Estimates, from a fitted model

Columns: ML-estimated heat of formation [eV/atom]; ML-estimated melting point [kelvins]
Sb12O29, -1.5 1525
HgS<sub>2</sub>, -0.17 818
potassium tetrachloromanganate(II), -2.0 845
Al<sub>1.1</sub>Cu<sub>0.9</sub>Nb, -0.38 1608
RbV(HO<sub>2</sub>)<sub>2</sub>, -1.9 713
CsHf3Br, -0.66 1585
praseodymium diphosphide, -1.2 1720
GdLuO<sub>3</sub>, -3.8 2576
SnB, 0.05 1060
Sn4In, -0.05 465
NaGeSN, -0.66 1200
Ho3Sc2MnGa3O14, -3.1 1935
CuI2, -0.23 649
K3Dy2S2Cl5, -2.3 1154
Ti<sub>4</sub>N<sub>3</sub>, -1.7 2609
Nd<sub>6</sub>ZnSb<sub>2</sub>O<sub>15</sub>, -3.1 2082
LiNa<sub>3</sub>Zn<sub>3</sub>F<sub>10</sub>, -2.8 950
LiCu, -0.05 751
DySBr, -2.3 1531
S<sub>3</sub>Sn, -0.49 912
Sb<sub>2</sub>Te<sub>5</sub>, -0.06 738
Er<sub>5</sub>Cl<sub>9</sub>, -2.2 1092
beryllium selenate, -1.5 912
Sc<sub>2</sub>Ga, -0.60 1701